These calculated values have been blurred a little, so none is exact

| formula | space group | system | functional | remark | result |
|---|---|---|---|---|---|
| wurtzite GaN | P63mc, no. 186 | Sc(Ga)–N(i) pair | approximate HSE | - | complex binding energy for Sc(Ga)^0 + N(i)^+1 -> (Sc(Ga)–N(i))^+1 (energy cost of separating the pair) 0.21 eV |
| 4H-SiC | - | As(Si)–V(Si) pair | approximate HSE | As_Si–v_Si(0) can rearrange into a lower defect; As_Si–v_Si can rearrange into a lower defect; v_Si can rearrange into a lower defect | complex binding energy for As(Si)^+1 + V(Si)^-1 -> (As(Si)–V(Si))^0 (energy cost of separating the pair) 0.65 eV |
| w-AlN | - | Ga(Al)–Mg(Al) pair | approximate HSE | - | complex binding energy for neutral pair from neutral constituents (energy cost of separating the pair) 0.2 eV |
| diamond cubic Si | Fd-3m | N on Si's site next to Sn on Si's site | approximate HSE | - | complex binding energy for Fermi level at the conduction band minimum (energy cost of separating the pair) 0.43 eV |
| HfZrO4 | Pc, no. 7 | Ta(Hf)–Y(Hf) pair, compositionally ordered alloy | approximate HSE | - | complex binding energy for neutral pair from neutral constituents (energy cost of separating the pair) 4.23 eV |
| cubic Sc2O3 | - | F(O)–H(i) pair | approximate HSE | - | complex binding energy for F(O)^+1 + H(i)^+1 -> (F(O)–H(i))^+2 (energy cost of separating the pair) 0.15 eV |
| 2H-MoS2 | - | F(S)–Re(Mo) pair | approximate HSE | the donor level of Re_Mo is probably too deep | complex binding energy for F(S)^0 + Re(Mo)^+1 -> (F(S)–Re(Mo))^+1 (energy cost of separating the pair) 0.64 eV |
| monoclinic ZrO2 | - | Hf(Zr)–H(i) pair | approximate HSE | - | complex binding energy for neutral pair from neutral constituents (energy cost of separating the pair) 0.07 eV |
| alpha-quartz SiO2 | - | Sn(Si)–K(i) pair | approximate HSE | - | complex binding energy for Fermi level in the middle of the gap (energy cost of separating the pair) 0.57 eV |
| ferroelectric orthorhombic HfO2 | - | Y(Hf)–Zr(Hf) pair | approximate HSE | - | complex binding energy for neutral pair from neutral constituents (energy cost of separating the pair) 0.46 eV |
| InGaZnO4 | P2/m, no. 10 | N(O)–V(O) pair, compositionally ordered alloy | approximate HSE | - | complex binding energy for neutral pair from neutral constituents (energy cost of separating the pair) 1.06 eV |
| wurtzite ZnO | P63mc, no. 186 | Cu(Zn)–Ga(Zn) pair | approximate HSE | - | complex binding energy for Fermi level at the conduction band minimum (energy cost of separating the pair) 0.44 eV |
| zincblende ZnTe | - | V(Zn)–V(Zn) pair | approximate HSE | the host may rearrange around v_Zn–v_Zn(0); v_Zn–v_Zn can rearrange into a lower defect | complex binding energy for neutral pair from neutral constituents (energy cost of separating the pair) 1.02 eV |
| beta-Ga2O3 | C2/m, no. 12 | Ca(Ga)–Zn(Ga) pair | approximate HSE | - | complex binding energy for Ca(Ga)^-1 + Zn(Ga)^0 -> (Ca(Ga)–Zn(Ga))^-1 (energy cost of separating the pair) -0.16 eV |
| zincblende InP | F-43m, no. 216 | Be(In)–Se(P) pair | approximate HSE | - | complex binding energy for neutral pair from neutral constituents (energy cost of separating the pair) 1.9 eV |
| bixbyite Y2O3 | - | V(O)–V(O) pair | approximate HSE | - | complex binding energy for Fermi level in the middle of the gap (energy cost of separating the pair) -0.68 eV |